Calculated results with some random noise added

When Cr migration by the interstitial mechanism in ZnS (F-43m) (zinc-blende, charge +1, unpaired electrons: 5) is calculated with approximate HSE06, the migration barrier (in all three dimensions) is 0.28 eV.
We ran approximate HSE06 on Na(i) migration in titania (#136) (rutile, singly positive) and found that its migration barrier (along [0 0 1]) is 0.51 eV.
When W(i) migration in boron nitride (#194) (hexagonal, doubly positive, unpaired electrons: 2) is calculated with approximate r2SCAN, the migration barrier (within the (0 0 1) plane) is 2.09 eV.
When Pt(i) migration in aluminum nitride (#186) (wurtzite, net charge 0) is calculated with approximate r2SCAN, the migration barrier (within the (0 0 1) plane) is 0.72 eV.
We ran approximate HSE06 on Sb(i) migration in copper(I) oxide (#224) (cuprite, singly positive) (remark: The lowest form's or the saddle's largest moves, in the smaller cell and then in HSE06, add up to over 0.8 Å, so HSE06's value is less sure; In HSE06, in the smaller cell, the end of a hop relaxed to below the form that HSE06's barrier counts from, so that barrier may be too low by about 0.2 eV) and found that its migration barrier (in all three dimensions) is 0.57 eV.
We ran approximate r2SCAN on Ta(i) migration in yttria (#206) (bixbyite, net charge +5) (remark: r2SCAN's barrier changed by -0.42 eV from the smaller supercell to the larger, so it may not be converged in the cell's size; In r2SCAN a form with the displaced host atom further from the guest, or the host further rearranged, lies up to 0.8 eV below the lowest compact form) and found that its migration barrier (in all three dimensions) is 2.19 eV.
When Al(i) migration in gallium(III) oxide (#12) (β-phase, triply positive) is calculated with approximate r2SCAN, the migration barrier (along [0 0 1]) is 1.24 eV.
We ran approximate HSE06 on W(i) migration in zinc telluride (#216) (zinc-blende, net charge 0, unpaired electrons: 4) (remark: The search reached its limit of time before it had tried every likely hop, so a lower path is likelier than usual) and found that its migration barrier (in all three dimensions) is 1.3 eV.
When K(i) migration in beryllia (#186) (wurtzite, singly positive) is calculated with approximate r2SCAN, the migration barrier (within the (0 0 1) plane) is 0.88 eV.
We ran approximate r2SCAN on Cl(i) migration in yttrium aluminum garnet (#230) (garnet, singly positive) and found that its migration barrier (in all three dimensions) is 1.53 eV.
When Cl migration by the vacancy mechanism in HfSiO4 (I41/amd) (zircon-type, on O's site, paired with a vacancy of O, charge +1) is calculated with approximate r2SCAN (remark: At the highest saddle the closed shell isn't the lowest electronic state), the migration barrier (in all three dimensions) is 4.02 eV.
When Zr(i) migration in silicon carbide (#216) (3C, doubly positive) is calculated with approximate r2SCAN (remark: If the spin changes on the way, to 2 unpaired electrons, the barrier in r2SCAN could be as low as 1.84 eV), the migration barrier (in all three dimensions) is 1.9 eV.
We ran approximate r2SCAN on gold-vacancy-assisted migration of gold-site copper in gold (#225) (fcc) and found that its migration barrier (in all three dimensions) is 0.56 eV.
When Ti(i) migration in LAO (#167) (rhombohedral, net charge +4) is calculated with approximate HSE06 (remark: In r2SCAN a form with the displaced host atom further from the guest, or the host further rearranged, lies up to 0.3 eV below the lowest compact form), the migration barrier (in all three dimensions) is 2.35 eV.